| Formula | Space group | Functional | Remark | Predicted energy band gap [eV] |
|---|---|---|---|---|
| Cu$_{5}$KSe$_{3}$ | #51 | ML-r2SCAN+rVV10 | - | 0.06 |
| O$_{12}$Sm$_{6}$W | #148 | ML-r²SCAN | 4f levels left out | 3.48 |
| Y5ScAg4 | P4/mmm | ML-r²SCAN | - | 0.00 |
| AgAs$_{2}$LaO$_{7}$ | #62 | ML-r²SCAN | - | 2.60 |
| Pt2ThS4 | I41/a | ML-r2SCAN+rVV10 | - | 1.27 |
| AsNbO$_{6}$Zn | #163 | ML-r²SCAN | - | 2.68 |
| B$_{12}$Sc$_{4}$ThTi$_{2}$Zr$_{2}$ | #2 | ML-r²SCAN | - | 0.00 |
| H$_{8}$K$_{2}$N$_{2}$O$_{8}$V | #2 | ML-r2SCAN+U+rVV10 | - | 2.96 |